# Approximate values from a learned model for real and hypothetical materials (not calculations)

crystal, symmetry, method, cohesive energy [eV/atom]
monoclinic Ga₃Co₂Mg₂, C2/m, ML-r2SCAN, 3.21
LaSbO3, P21/c, ML-r2SCAN, 5.59
orthorhombic NiSr₆, Pnma, ML-r2SCAN, 2.15
NbVCr2Sb2, Pm, ML-r2SCAN, 4.00
orthorhombic Pt₂Rh₃Co₂, Cmmm, ML-r2SCAN, 5.34
monoclinic Al₂Fr₂TePSCl₉, Cc, ML-r2SCAN+rVV10, 3.45
tetragonal SnAl₂SrGe, I4mm, ML-r2SCAN, 3.54
trigonal In₂AuMg₆, P3̄1m, ML-r2SCAN, 2.24
orthorhombic Hg₂Cs, Imma, ML-r2SCAN+rVV10, 1.67
tetragonal Pd₆FeNb₃Mn₃Zr₃, I4mm, ML-r2SCAN, 5.11
trigonal Bi₈Te₃O₉, P3₁21, ML-r2SCAN, 3.49
AcAg5S4, C2/m, ML-r2SCAN, 3.70
orthorhombic PbGa₃Sc₄, Pmm2, ML-r2SCAN, 4.04
orthorhombic HgRbBr₃, Pnma, ML-r2SCAN+rVV10, 2.32
cubic CuNb₃H₃, Pm3̄n, ML-r2SCAN, 4.47
Sn2IBr3, C2/m, ML-r2SCAN+rVV10, 2.85